Machine-learning estimates, not calculations

crystal; space group; system; method; remark; result
beta-Ga2O3; C2/m; Se on O's site next to interstitial K; ML-predicted DFT-HSE06; -; binding energy (positive if they attract) (Se_O(+4) + K_i(+1) → Se_O–K_i(+5)) -1.06 eV
diamond cubic silicon; #227; Be_Si–Zn_Si complex; ML-estimated DFT-HSE06; -; binding energy (positive if they attract) (Be_Si(-2) + Zn_Si(+1) + h⁺ → Be_Si–Zn_Si(0)) 1.5 eV
HfO2; Pca21; Ag on Hf's site next to Al on Hf's site; surrogate DFT-HSE06; -; binding energy (positive if they attract) (Fermi level at the host's own trapped hole's level) 0.73 eV
alpha-quartz silica; #154; Mg_Si–Na_i complex; surrogate DFT-HSE06; shallow levels aren't counted; transition level above valence band (+1/0) 1.46 eV
cubic C (carbon); #227; N_C–Cl_i complex; estimated DFT-HSE06; -; binding energy (positive if they attract) (N_C(0) + Cl_i(-1) → N_C–Cl_i(-1)) 2.95 eV
alpha-SnO; P4/nmm; As on Sn's site next to interstitial Co; ML-estimated DFT-HSE06; shallow levels aren't counted; transition level below conduction band (+1/0) 0.11 eV
monoclinic HfZrO4 (HZO); #7; Ga_Zr–Ta_Hf complex, long-range-ordered alloy; estimated DFT-HSE06; -; binding energy (positive if they attract) (between neutral defects) 4.13 eV
rutile SnO2; P42/mnm; Ti on Sn's site next to Zr on Sn's site; ML-predicted DFT-HSE06; shallow levels aren't counted; transition level above valence band (+1/0) 0.46 eV
β-silicon carbide; -; N_C–Be_i complex; ML-DFT-HSE06; -; binding energy (positive if they attract) (Fermi level at the conduction band's bottom) 0.33 eV
GaP; F-43m; Sn migration by the interstitial mechanism, zinc-blende, charge +4; surrogate DFT-r2SCAN; -; migration barrier 2.14 eV
hexagonal La2O3; P-3m1; Hf on La's site next to interstitial Be; ML-DFT-HSE06; -; binding energy (positive if they attract) (Hf_La(+1) + Be_i(+2) → Hf_La–Be_i(+3)) 0.31 eV
cuprite cuprous oxide; #224; Br diffusing interstitially, charge state -1; ML-predicted DFT-HSE06; -; migration barrier 0.23 eV
germanium-I; -; Pt_Ge–S_Ge complex; ML-predicted DFT-HSE06; shallow levels aren't counted; transition level above valence band (0/-1) 0.71 eV
wurtzite GaN; P63mc; Ba on Ga's site next to La on Ga's site; estimated DFT-HSE06; shallow levels aren't counted; transition level above valence band (+1/0) 0.69 eV
orthorhombic Si2N2O (disilicon dinitride oxide); #36; F_N–Ni_Si complex; ML-DFT-HSE06; -; binding energy (positive if they attract) (F_N(-2) + Ni_Si(-2) → F_N–Ni_Si(-4)) -0.63 eV
monoclinic zirconia; -; Ga_Zr–I_O complex; ML-predicted DFT-HSE06; -; binding energy (positive if they attract) (Ga_Zr(-1) + I_O(-1) → Ga_Zr–I_O(-2)) 1.39 eV